Compound, Functional, Remark, Result
"amorphous Al–Ge–Te–Se (11 at.% Al, 35 at.% Ge, 18 at.% Te and 36 at.% Se)", ML-r2SCAN, a learned potential made the glass, total dielectric constant (electronic + ionic) 18.4
monolayer SnSe2 on Cu(111), ML-r2SCAN+rVV10, -, ideal work of separation (unrelaxed) 1.80 J/m^2